These calculated values have been blurred a little, so none is exact.

The approximate r²SCAN solute-vacancy binding energy (positive if they attract) for Ti migration by the vacancy mechanism in Ir (Fm-3m, fcc, on Ir's site, paired with a vacancy of Ir) is about -0.3 eV.
Q: What is the approximate HSE energy relative to the main interface site (in place of Ga, in the first atomic layer of GaAs) for a substitutional Zn impurity (Al or Ga site) at the Al0.25Ga0.75As/GaAs(001) interface (1.56×10¹⁴ per cm²)? A: 0.00 eV.
For the B_Al-Mg_Al associate in wurtzite AlN, approximate HSE gives the binding energy (positive if they attract) (Fermi level at the conduction band's bottom) as about -0.2 eV.
In the approximate r²SCAN description of the Nb_Hf-V_Hf associate in baddeleyite-type HfO2 (remark: Nb_Hf–v_Hf can rearrange into a lower defect), the metastable transition level above valence band (-2/-3) is 0.7 eV.
Property: conduction offset (film less substrate); system: R-3 ZnGeO3(0001) on I-42d CuPN2(100); approximate r2SCAN+rVV10 with HSE06 band edges value: about -1.2 eV.
Note that the approximate r²SCAN energy relative to the main interface site (in place of Ge, in the sixth atomic layer of Si0.25Ge0.75) for Ge on (001)-oriented Si0.25Ge0.75 with B occupying Ge or Si lattice sites at the interface (1.59×10¹⁴ per cm²) (remark: the alloy is an ordered stand-in) is 0.11 eV.
The migration barrier (along [0 1 0]) for C migration by the vacancy mechanism in HfSiO4 (I41/amd, zircon-type, on O's site, paired with a vacancy of O, charge -2) (remark: At the highest saddle the closed shell isn't the lowest electronic state), according to approximate HSE, is about 4.35 eV.
Note that the approximate dielectric-dependent hybrid + spin-orbit coupling hole barrier from the first layer into the second for the β-Al1.25In0.25Ga0.5O3/β-Al0.75In0.25GaO3 heterojunction, pseudomorphic on β-Al1.25In0.25Ga0.5O3(001) (remark: this method failed a lab check: barrier for holes) is -0.55 eV.
For the metastable transition level above valence band (+1/0) of Sn on In's site next to interstitial O in bixbyite In2O3 (Ia-3), approximate HSE yields 2.4 eV.
In the case of Tl solute in Au at 450 K, the free energy of segregation to grain boundaries from approximate r²SCAN is about -0.62 eV.
For the Ga_Ge-F_i associate in diamond-cubic Ge, we find the approximate HSE binding energy (positive if they attract) (between neutral defects) to be 0.81 eV.
The approximate r²SCAN functional places the unrelaxed work of separation for a film of Mo3Co on a-HfO2 (remark: a learned potential made the glass) at about 2.40 J/m².
For a system consisting of the Al_Sc-V_O associate in cubic Sc2O3, the approximate r²SCAN lowest energy found relative to the nearest pair (charge +2, 4.18 Å apart) is 0.9 eV.
